Surrogate-model predictions

cubic BN, substitutional C impurity at the B site neighboring Co in an interstitial position by ML-predicted DFT-HSE06 (remark: shallow levels aren't counted) → transition level above valence band (-1/-2) 5.63 eV
4H-SiC, substitutional F impurity at the C site neighboring K in an interstitial position by estimated DFT-HSE06 (remark: shallow levels aren't counted) → transition level above valence band (+4/+3) 0.36 eV
ordered Hf₀.₅Zr₀.₅O₂ in No. 7, substitutional Li impurity at the Zr site neighboring the O self-interstitial, ordered alloy phase by surrogate DFT-HSE06 (remark: shallow levels aren't counted) → transition level above valence band (+1/0) 1.18 eV
wurtzite GaN in P63mc, As on Ga's site next to B on Ga's site by ML-predicted DFT-HSE06 (remark: shallow levels aren't counted) → transition level above valence band (+2/0) 2.37 eV
α-quartz SiO2 in P3221, F on O's site next to Zn on Si's site by ML-DFT-HSE06 (remark: shallow levels aren't counted) → transition level above valence band (-1/-3) 7.64 eV
sapphire (Al₂O₃), substitutional Nb impurity at the Al site neighboring a substitutional Se impurity at the O site by estimated DFT-HSE06 (remark: shallow levels aren't counted) → transition level above valence band (-1/-2) 7.58 eV
HfO2 in Pca21, Be on Hf's site next to Cu on Hf's site by ML-DFT-HSE06 (remark: shallow levels aren't counted) → transition level above valence band (+1/0) 0.72 eV
InGaZnO₄ in No. 10, substitutional As impurity at the In site neighboring Mn in an interstitial position, ordered alloy phase by ML-predicted DFT-HSE06 (remark: shallow levels aren't counted) → transition level above valence band (+6/+5) 0.05 eV
HfSiO₄ in No. 141, substitutional Ga impurity at the Si site neighboring a substitutional Ti impurity at the Hf site by ML-estimated DFT-HSE06 (remark: shallow levels aren't counted) → transition level above valence band (-2/-3) 6.76 eV
cubic Y₂O₃, substitutional N impurity at the O site neighboring Mn in an interstitial position by ML-DFT-HSE06 (remark: shallow levels aren't counted) → transition level above valence band (+7/+6) 0.4 eV
zinc-blende Si₀.₅Ge₀.₅, substitutional F impurity at the Ge site neighboring H in an interstitial position, ordered alloy phase by surrogate DFT-HSE06 (remark: shallow levels aren't counted) → transition level above valence band (+2/+1) 0.4 eV
cubic AlAs, substitutional Re impurity at the Al site neighboring vanadium in an interstitial position by ML-DFT-HSE06 (remark: shallow levels aren't counted) → transition level above valence band (+2/+1) 0.56 eV
cubic ZnSe, substitutional Li impurity at the Zn site neighboring a substitutional Li impurity at the Zn site by ML-estimated DFT-HSE06 (remark: shallow levels aren't counted) → transition level above valence band (-1/-2) 0.33 eV
monoclinic ZrO₂, zirconium divacancy by ML-predicted DFT-HSE06 (remark: shallow levels aren't counted) → transition level above valence band (-6/-8) 2.73 eV
wurtzite ZnO, substitutional F impurity at the O site neighboring Fe in an interstitial position by ML-DFT-HSE06 (remark: shallow levels aren't counted) → transition level above valence band (+2/+1) 1.87 eV
sinoite (Si₂N₂O), substitutional C impurity at the N site neighboring a substitutional Y impurity at the Si site by surrogate DFT-HSE06 (remark: shallow levels aren't counted) → transition level above valence band (-1/-2) 3.82 eV
rhombohedral perovskite LaAlO₃, substitutional Zr impurity at the La site neighboring an O vacancy by ML-predicted DFT-HSE06 (remark: shallow levels aren't counted) → transition level above valence band (+2/+1) 3.82 eV
β-Ga₂O₃, substitutional Si impurity at the Ga site neighboring Ni in an interstitial position by ML-DFT-HSE06 (remark: shallow levels aren't counted) → transition level above valence band (+2/+1) 2.83 eV
2H-AlN, N vacancy neighboring Be in an interstitial position by estimated DFT-HSE06 (remark: shallow levels aren't counted) → transition level above valence band (+1/0) 3.98 eV
zinc-blende ZnTe, substitutional Ge impurity at the Zn site neighboring Cl in an interstitial position by estimated DFT-HSE06 (remark: shallow levels aren't counted) → transition level above valence band (+1/-1) 1.17 eV
zinc-blende GaAs in No. 216, substitutional Cl impurity at the As site neighboring a substitutional W impurity at the Ga site by ML-DFT-HSE06 (remark: shallow levels aren't counted) → transition level above valence band (+3/+2) 0.3 eV
diamond cubic Si in No. 227, B on a lattice site neighboring Ga on a lattice site by estimated DFT-HSE06 (remark: shallow levels aren't counted) → transition level above valence band (0/-1) 0.21 eV
zircon (ZrSiO₄), substitutional Ba impurity at the Zr site neighboring Ni in an interstitial position by ML-estimated DFT-HSE06 (remark: shallow levels aren't counted) → transition level above valence band (+1/0) 1.47 eV
β-Si₃N₄, substitutional Sr impurity at the Si site neighboring a N vacancy by ML-DFT-HSE06 (remark: shallow levels aren't counted) → transition level above valence band (+1/-1) 1.68 eV